| Formula | Symmetry | Case | Method | Defect formation enthalpy ΔH_f [eV] |
|---|---|---|---|---|
| vanadium pentoxide | I-42d | neutral oxygen vacancy, O-rich | ML-r2SCAN | 1.83 |
| BaGa2GeO6 | P1 | neutral O vacancy, O-rich | ML-r2SCAN | 3.44 |
| Zr5Si3 | P6_3/mcm | neutral silicon vacancy, Si-rich | ML-r2SCAN | 4.14 |
| NbLu6O12 | R-3 | neutral lutetium vacancy, Lu-rich | ML-r2SCAN | 12.39 |
| Pt9Ag6CrNa2S16 | Cmcm | neutral sulfur vacancy, S-rich | ML-r2SCAN | 2.34 |
| Sn3HfBaO9 | P-6c2 | neutral tin vacancy, Sn-rich | ML-r2SCAN | 10.25 |
| Hf7SrLiO16 | P1 | neutral oxygen vacancy, O-rich | ML-PBEsol | -0.04 |
| Mo4BP3 | P6_3/mmc | neutral boron vacancy, B-rich | ML-r2SCAN | 1.24 |
| Ba2Bi | I4/mmm | neutral Bi vacancy, Bi-rich | ML-r²SCAN+rVV10 | 3.62 |
| Al3LaN4 | P3_121 | neutral nitrogen vacancy, N-rich | ML-r²SCAN+D4 | 4.64 |
| Cs2MnP4O12 | P21/c | neutral Mn vacancy, Mn-rich | ML-r2SCAN | 5.85 |
| Y2NiN2 | I4/mmm | neutral N vacancy, N-rich | ML-r2SCAN | 3.26 |
| Ir5HfZr4 | P4/mmm | neutral zirconium vacancy, Zr-rich | ML-r2SCAN | 1.85 |
| ZrRh5Si | P4/mmm | neutral Si vacancy, Si-rich | ML-r2SCAN | 4.63 |
| Sr6Mg3Zn | P21/m | neutral Zn vacancy, Zn-rich | ML-r2SCAN | 0.39 |
| Ba4Si2Te5Se3 | I-42m | neutral Te vacancy, Te-rich | ML-r²SCAN+rVV10 | 1.85 |
| Ta2Ti3C5 | R-3m | neutral tantalum vacancy, Ta-rich | ML-r2SCAN | 6.01 |
| NiPt2Sc | P6_222 | neutral scandium vacancy, Sc-rich | ML-r2SCAN | 4.71 |
| Nb2HfC2 | Fddd | neutral carbon vacancy, C-rich | ML-r2SCAN | 2.30 |
| Bi2In2Te5 | P-3m1 | neutral Te vacancy, Te-rich | ML-r²SCAN+rVV10 | 1.16 |
| HfSr2S4 | I4/mmm | neutral strontium vacancy, Sr-rich | ML-r²SCAN+rVV10 | 6.49 |
| Mo6HgS8 Chevrel phase | - | neutral molybdenum vacancy, Mo-rich | ML-r2SCAN | 2.54 |
| Pt36Ru15Ni12Co5Fe4 | R-3m | neutral iron vacancy, Fe-rich | ML-r2SCAN | 1.50 |
| Sr16GeSi7O32 | Pm | neutral Ge vacancy, Ge-rich | ML-r2SCAN | 8.87 |
| BiGaCuY5 | Fmmm | neutral bismuth vacancy, Bi-rich | ML-r2SCAN | 3.78 |
| ZrAlLi3O5 | Cm | neutral oxygen vacancy, O-rich | ML-r2SCAN | 7.01 |
| silicon diselenide | P2_1/c | neutral selenium vacancy, Se-rich | ML-r²SCAN+rVV10 | 1.97 |
| Bi4MgSr7I4 | Pc | neutral iodine vacancy, I-rich | ML-r²SCAN+rVV10 | 3.74 |
| Ca3Zn3Se2O12 | Ia-3d | neutral O vacancy, O-rich | ML-r2SCAN | 3.09 |
| RbBaSeF | P4/nmm | neutral rubidium vacancy, Rb-rich | ML-r2SCAN | 3.38 |
| Al2BaGeSe6 | P1 | neutral selenium vacancy, Se-rich | ML-r2SCAN | 1.70 |
| AuFe3 | Fm-3m | neutral iron vacancy, Fe-rich | ML-r2SCAN | 0.89 |